Estimated by a model fitted to DFT

| Compound | Case | Method | Binding energy of the complex (neutral pair from neutral constituents, > 0 is attractive) [eV] |
|---|---|---|---|
| 4H-SiC | Se–Be defect pair (Se_C–Be_Si) | surrogate hybrid DFT (HSE06) | 6.91 |